Approximate values: calculated results with some random noise added.

The approximate HSE result for the (-1/-2) defect level below the bottom of the conduction band of a defect pair of a scandium atom occupying a silicon lattice site and a vanadium atom occupying a silicon lattice site in 4H-silicon carbide is 0.67 eV.
The (0/-1) defect level below the bottom of the conduction band that approximate HSE assigns to the Ga$_{Si}$-Si$_{C}$ complex in 4H-silicon carbide (remark: Ga_Si–Si_C can rearrange into a lower defect) is 1.81 eV.
Note on C on N's site next to P on N's site in wurtzite GaN (P63mc): (0/-1) defect level below the bottom of the conduction band with approximate HSE is about 1.70 eV.
Note on the C$_{O}$-N$_{O}$ complex in ordered Hf$_{0.5}$Zr$_{0.5}$O$_{2}$ (Pc, alloy in an ordered configuration) (remark: the host may rearrange around C_O–N_O(+7); C_O–N_O(+7) may not be converged; C_O–N_O(+5) may not be converged; a level of C_O–N_O may be missing): (+7/+5) defect level below the bottom of the conduction band with approximate HSE is 4.8 eV.
